- (010)-oriented orthorhombic Mg21O20 surface (Pmmm): ML-r2SCAN meta-GGA specific surface energy 0.8 J/m^2
- (110)-oriented cubic Laves phase Ir2La surface: ML-r2SCAN meta-GGA specific surface energy 1.8 J/m^2
- (118)-oriented tetragonal Cr2V3 surface (I4/mmm): ML-r2SCAN meta-GGA specific surface energy 2.7 J/m^2
- (011)-oriented orthorhombic IrCuO2 surface (Pmmm): ML-r2SCAN meta-GGA specific surface energy 0.9 J/m^2
- (01-1)-oriented triclinic CrNaF6 surface (P-1): ML-r²SCAN+U+rVV10 specific surface energy 0.2 J/m^2
- Se4ClC2 (P63/mmc), (11-20) surface: ML-r2SCAN meta-GGA specific surface energy 0.1 J/m^2
- (103)-oriented tetragonal SnSc2 surface (I4/mmm): ML-r2SCAN meta-GGA specific surface energy 1.1 J/m^2
- Ca2Ga3 (Cmce), (001) surface: ML-r2SCAN meta-GGA specific surface energy 0.8 J/m^2
- rhombohedral gadolinium borate (GdBO3) (R-3c), (01-12) surface plane: ML-r2SCAN meta-GGA specific surface energy 0.9 J/m^2
- (001)-oriented monoclinic Cu2Sr3Ge4 surface (C2/m): ML-r2SCAN meta-GGA specific surface energy 0.8 J/m^2
- tetragonal strontium chlorofluoride (SrClF) (P4/nmm), (001) surface plane: ML-r2SCAN meta-GGA specific surface energy 0.2 J/m^2
- (310)-oriented tetragonal Mo7NbSe16 surface (P4/mmm): ML-r²SCAN+rVV10 specific surface energy 0.9 J/m^2